ML estimates for known or invented materials (not first-principles results)

glassy (WO3)0.736(La2O3)0.099(ZrO2)0.165 by ML-r2SCAN (remark: a learned potential made the glass) -> low-frequency dielectric constant 12.5
glassy In41Se30S29 (at.%) by ML-r²SCAN+rVV10 (remark: a learned potential made the glass) -> per-atom formation energy -0.59 eV/atom
Mg5TeSe3S in #166, absolute temperature 300 K by ML-r²SCAN+rVV10 -> kL (no isotope scattering) 3.6 W m⁻¹ K⁻¹
BaNbO3(110) [Pm-3m]/Te3SeO8(001) [P-1] interface by ML-r²SCAN+rVV10 with HSE06 band edges (remark: this method failed a lab check) -> Schottky barrier to the conduction band 0.65 eV